Approximate values: calculated results with some random noise added.

In the case of a Sr–Cl defect pair (Sr(Zr)–Cl(O)) in monoclinic ZrO2, the metastable E_CBM - E(+3/+2) from approximate HSE06 is 4.54 eV.
The approximate HSE06 prediction for the binding energy of the complex (Fermi energy at the valence band edge, positive if bound) of a vacancy–B defect pair (Va(Si)–B(Si)) in zincblende Si0.5Ge0.5 (F-43m, #216, chemically ordered alloy) (remark: B_Si–v_Si(+1) can rearrange into a lower defect; B_Si–v_Si can rearrange into a lower defect; B_Si(-1) can rearrange into a lower defect) is 0.92 eV.
With the approximate HSE06 functional, the binding energy of the complex (Fermi energy at the valence band edge, positive if bound) for Ga on Zn's site next to Hf on In's site in InGaZnO4 (P2/m, an ordered alloy) works out to about 0.08 eV.
The approximate HSE06 value of the interfacial segregation energy relative to bulk GaSb for Al in place of Ga at the interface of InAs on GaSb(001) (1.33×10¹⁴ per cm²) is 0.0 eV.
As for a bilayer with phosphorene on top of GaSe (remark: this method failed a lab check: barrier for holes), the VBM of GaSe relative to phosphorene with approximate r2SCAN+rVV10 with HSE06 band edges comes out at -1.35 eV.
The entry for the CoSi2(111)/monolayer MoSe2 contact (remark: this method failed a lab check: a barrier's change between two contacts, against spectra) records the approximate r2SCAN+rVV10 with HSE06 band edges hole injection barrier as about 1.1 eV.
For a system consisting of an O–Na defect pair (O(F)–Na(Ca)) in fluorite CaF2, the approximate PBE0 binding energy of the complex (Na(Ca) (q = -1) + O(F) (q = -1) → (Na(Ca)–O(F)) (q = -2), positive if bound) is about -0.9 eV.
In this work, the interfacial segregation energy relative to bulk In0.5Ga0.5As for N substituting for As or P at the In0.5Ga0.5As/InP(001) interface (0.72×10¹⁴ cm⁻²) at the approximate r²SCAN level is about -0.06 eV.
For an O–P defect pair (O(i)–P(Si)) in β-Si3N4 (P6_3/m, #176) (remark: the host may rearrange around P_Si–O_i(-3)), approximate r²SCAN gives the E(-1/-3) - E_VBM as about 4.35 eV.
Within the approximate r²SCAN approximation, the binding energy of the complex (C(Ga) (q = +1) + H(i) (q = +1) → (C(Ga)–H(i)) (q = +2), positive if bound) for a H–C defect pair (H(i)–C(Ga)) in wurtzite GaN (P6_3mc, #186) takes the value 1.6 eV.
Approximate HSE06 with spin–orbit coupling | B for Si in plane 1 (site 2, with 3 Hf and 3 Si as neighbours) at a contact of amorphous Hf0.50Si0.50 on Si, sample 3 | Φ_Bn shift | about 0.15 eV
Result for cubic ZnGa2O4(100) covered by orthorhombic PbZrO3(001), approximate r2SCAN+rVV10 level, work of interfacial separation: 1.77 J/m^2.
The value we adopt for the approximate r²SCAN segregation energy normalised per defect of a Σ3(111) twin boundary in Rh with H occupying interstitial position 1 is about 0.00 eV.
